Neural-network predictions (not calculations)

We ran ML-r2SCAN meta-GGA on the (107) surface of RaSrTi2O6 [I4mm] and found that its surface energy is 1.13 J/m².